Estimates, from a fitted model

For each compound: ML-estimated lattice constant c [ångströms]; ML-estimated modulus of rigidity [GPa]; ML-estimated thermal conductivity κ [W/(m K)]; ML-estimated average atomic volume [Å^3]; ML-estimated volume modulus [GPa]
tetragonal Ba$_2$EuBi$_2$S$_4$F$_4$ (I4/mmm): 19.6 25.9 1.1 22.2 53
rhombohedral Co$_3$H$_9$Te$_{18}$S$_3$N$_9$O$_{16}$ (R-3): 11.8 11.3 1.2 18.41 22.2
tetragonal Nd$_2$ErBrO$_4$ (P4/mmm): 10.8 40.0 2.5 17.44 83
tetragonal Ni$_{1.6}$PRu$_{1.4}$ (I-4): 3.81 84 10 11.83 235
trigonal NaTmF$_4$ (P3$_2$): 8.1 31.6 3.2 12.85 69
tetragonal EuZrAgO$_4$ (P4/nmm): 9.0 47.4 2.8 13.92 125
rhombohedral Cd$_{17}$Tm$_2$ (R-3m): 9.1 28.9 34 21.6 61
hexagonal Rb$_3$Al (P6$_3$/mmc): 13.4 1.61 12 63.9 4.58